Approximate values: calculated results with some random noise added.

With approximate HSE06, the binding energy of the complex for neutral defects (energy released on pairing) for a vacancy of As next to a vacancy of In in CuAu-I ordered InGaAs2 (P-4m2, an ordered alloy) (remark: v_In can rearrange into a lower defect) is about 2.36 eV.
The binding energy of the complex for neutral defects (energy released on pairing) obtained with approximate HSE06 for F on O's site next to a vacancy of O in bixbyite In2O3 (Ia-3) is 0.05 eV.
The approximate r2SCAN+rVV10 data give the rigid work of separation for monolayer SnSe on TiN(110) (remark: the sheet didn't stay whole) as 2.77 J/m².
For a pair made of beryllium incorporated on the silicon sublattice and scandium incorporated on the silicon sublattice in 4H-SiC (remark: Be_Si–Sc_Si(+1) can rearrange into a lower defect; Be_Si–Sc_Si can rearrange into a lower defect), approximate r2SCAN gives the (+/0) CTL above the VBM as -0.69 eV.
According to approximate r2SCAN, the migration barrier for 3D diffusion for oxygen hopping between interstitial positions in orthorhombic YF3 (Pnma, No. 62, neutral) equals about 1.01 eV.
In the approximate r2SCAN with HSE06 band edges description of the crystalline Nb/a-HfO2 interface, with 7 O/nm² at the interface (remark: a learned potential made the glass; doubtful), the barrier height Φ_Bp is about 3.79 eV.
Method: approximate r2SCAN with HSE06 band edges; property: barrier height Φ_Bp; structure: the crystalline Y/a-HfO2 interface, with 4.5 O/nm² at the interface (remark: a learned potential made the glass; doubtful); value: about 4.6 eV.
For the unrelaxed work of adhesion of In on amorphous SiO2 (remark: a learned potential made the glass), approximate r2SCAN yields about 0.23 J/m².
Turning to C migration by the interstitial mechanism in YF3 (Pnma, orthorhombic, charge +4), the approximate r2SCAN migration energy barrier along the [0 1 0] direction amounts to 1.71 eV.
For P migration by the vacancy mechanism in SiC (F-43m, 3C, on Si's site, paired with a vacancy of Si, charge 0, unpaired electrons: 1), we find the approximate HSE06 migration barrier for 3D diffusion to be 5.24 eV.
